Machine-learning estimates for materials that may not exist (not calculations)

Calculations on RaGeF6 (space group R-3m) with ML-r²SCAN shifted to the HSE06 gap yield an Abbe value of 108. With ML-r²SCAN+U+rVV10 shifted to the HSE06 gap, we obtain for ScAsO₂Br₂ (space group Pmm2, #25) an Abbe value of 18.2. With ML-r²SCAN+U shifted to the HSE06 gap, we obtain for Cs₂AgGa₃F₁₂ (space group P-1, #2) an Abbe value of 82. With ML-r²SCAN+U+rVV10 shifted to the HSE06 gap, we obtain for Pu₂InCoBr₈ (space group P-31m, #162) an Abbe value of 14.1. Calculations on K₂Mo₂O₇ (space group Cmce, #64) with ML-r²SCAN shifted to the HSE06 gap yield an Abbe value of 26.8. Calculations on weberite Na₂MgScF₇ with ML-r²SCAN shifted to the HSE06 gap yield an Abbe value of 93. With ML-r²SCAN+rVV10 shifted to the HSE06 gap, we obtain for AgBiO₂ (space group Ibam, #72) an Abbe value of 12.5. Calculations on Rb₃Ce₂LaS₆ (space group C2/m, #12) with ML-r²SCAN+rVV10 shifted to the HSE06 gap yield an Abbe value of 25.7. With ML-r²SCAN+rVV10 shifted to the HSE06 gap, we obtain for C₈H₁₈N₂O₄ (space group C2/m, #12) an Abbe value of 67. With ML-r²SCAN+U shifted to the HSE06 gap, we obtain for NaMn₂H₂Si₃ScO₁₁ (space group P-1, #2) an Abbe value of 56.3. Calculations on Cs₂LiFe₃F₁₂ (space group R-3m, #166) with ML-r²SCAN+U shifted to the HSE06 gap yield an Abbe value of 43.7. With ML-r²SCAN shifted to the HSE06 gap + SOC, we obtain for LuICl₂ (space group C2/m, #12) an Abbe value of 26.2. Calculations on Sr2Mg15ZnAs2O23 (space group Cmm2) with ML-r²SCAN shifted to the HSE06 gap yield an Abbe value of 52.4. With ML-r²SCAN shifted to the HSE06 gap, we obtain for Ba₂LaAsO₆ (space group Fm-3m, #225) an Abbe value of 44.0. With ML-r²SCAN shifted to the HSE06 gap, we obtain for K₂ZrSeO₆ (space group R3, #146) an Abbe value of 35.6. With ML-r²SCAN+rVV10 shifted to the HSE06 gap, we obtain for K2Ag2HfSe4 (space group C222) an Abbe value of 11.1. Calculations on Rb10Nd2UNb2PtO18 (space group P-1) with ML-r²SCAN shifted to the HSE06 gap yield an Abbe value of 27.9. With ML-r²SCAN+U shifted to the HSE06 gap, we obtain for Mn₁₀ZnCd₃SiO₂₀ (space group P1, #1) an Abbe value of 9.8. Calculations on SmNbO₄ (space group P2/c, #13) with ML-r²SCAN shifted to the HSE06 gap yield an Abbe value of 34.7. Calculations on C₆H₆AgClO₄ (space group Cmcm, #63) with ML-r²SCAN+rVV10 shifted to the HSE06 gap yield an Abbe value of 31.8. Calculations on Nb4In3Bi8RhO28 (space group Imma) with ML-r²SCAN shifted to the HSE06 gap yield an Abbe value of 16.4. Calculations on Hg10H11SrNO8 (space group P-1) with ML-r²SCAN+rVV10 shifted to the HSE06 gap yield an Abbe value of 10.6. With ML-r²SCAN shifted to the HSE06 gap + SOC, we obtain for CsRb₂ICl₂ (space group P2₁/m, #11) an Abbe value of 34.9. Calculations on CoBi₄O₇ (space group Cmcm, #63) with ML-r²SCAN+U shifted to the HSE06 gap yield an Abbe value of 13.3. With ML-r²SCAN+rVV10 shifted to the HSE06 gap, we obtain for Ba₄Sr₂Y₃Ga₃S₁₅ (space group P1, #1) an Abbe value of 17.0. Calculations on PdFeF5 (space group P2/c) with ML-r²SCAN+U shifted to the HSE06 gap yield an Abbe value of 14.1. Calculations on C₂H₈F₂CoN₄Se₂ (space group Cc, #9) with ML-r²SCAN+rVV10 shifted to the HSE06 gap yield an Abbe value of 22.2. With ML-r²SCAN+rVV10 shifted to the HSE06 gap, we obtain for RbKTiCl₆ (space group P312, #149) an Abbe value of 13.3. Calculations on BaSbAgF₆ (space group I-4, #82) with ML-r²SCAN shifted to the HSE06 gap yield an Abbe value of 38.8. Calculations on Cs₂TiCl₆ (space group P-3m1, #164) with ML-r²SCAN shifted to the HSE06 gap yield an Abbe value of 13.4. Calculations on TlSn₂Br₅ (space group I4/mcm, #140) with ML-r²SCAN+rVV10 shifted to the HSE06 gap yield an Abbe value of 10.8. With ML-r²SCAN+rVV10 shifted to the HSE06 gap, we obtain for NaLiTlInCl8 (space group P-42c) an Abbe value of 17.8.